According to ML-r2SCAN+rVV10, Ga(010) on top of orthorhombic perovskite-structured YAlO$_3$(010) (remark: this method failed a lab check) has a work of separation of 1.8 J m⁻².